ML-HSE06 hybrid DFT predicts that hexagonal Zn₄Mn₄S₃O₉ in P6₃mc has an optical dielectric constant of 4.40.

ML-r2SCAN meta-GGA gives Mn4Si8Pd3Ru6 in P6/mmm a predicted E_gap of 0.00 eV.

ML-HSE06 hybrid DFT predicts that orthorhombic OsSeO in Pca2₁ has a predicted E_gap of 0.52 eV.

ML-r2SCAN+rVV10 predicts that the Ga (010)–Ru-terminated RuSi (111) (caesium chloride structure) interface (remark: this method failed a lab check) has a work of separation of 2.49 J m-2.

ML-DFT (PBEsol) predicts that cubic TiNi₂O₄ in Fd3̄m (remark: without LO-TO splitting) has a top zone-centre optical mode of 746 cm⁻¹.

ML-HSE06 hybrid DFT gives monoclinic KZnBr₃·2H₂O in P2₁/c an optical dielectric constant of 2.64.

ML-r2SCAN+rVV10 with HSE06 band edges predicts that monolayer BiOI on IrO2(110) (remark: this method failed a lab check) has an n-SBH of 0.02 eV.

ML-r2SCAN meta-GGA gives SrYAgS3 in P21/m (at 300 K) a lattice contribution to thermal conductivity in the isotopically pure limit of 1.51 W/(m·K).

an ML model of a dielectric-dependent hybrid with spin–orbit coupling gives LaScO3/KTaO3 on GdScO3(001) (remark: this method failed a lab check) a valence band step from the second layer to the first layer of 0.17 eV.

an ML model of a learned potential predicts that amorphous Si47Mg45Sc8 oxide has a mass density of 2.70 g/cc.

ML-r2SCAN+rVV10 gives Os(0001) on LaInO3(001) (orthorhombic perovskite structure) (remark: this method failed a lab check) a work of separation of 2.15 J m-2.

ML-r2SCAN meta-GGA gives amorphous Mg65Si25Ta10 oxynitride with 29% N (remark: a learned potential made the glass) a predicted band gap Eg including band-tail states of 3.07 eV.

ML-r2SCAN meta-GGA predicts that the (011) surface of Na2SrO2 in P21/c has a specific surface energy of 0.62 J m-2.

ML-r2SCAN+rVV10 with HSE06 band edges predicts that ZnSe (110) (F4̄3m) covered by ScSi (111) (Cmcm) (remark: this method failed a lab check) has an n-SBH of 0.62 eV.

ML-r2SCAN+rVV10 with HSE06 band edges predicts that 1L-BiOBr in contact with TiC (100) (remark: this method failed a lab check) has an n-SBH of -0.20 eV.

ML-r2SCAN meta-GGA predicts that crystalline HfLu on amorphous Al2O3 (remark: a learned potential made the glass; this method failed a lab check) has a metal gate effective work function of 3.37 eV.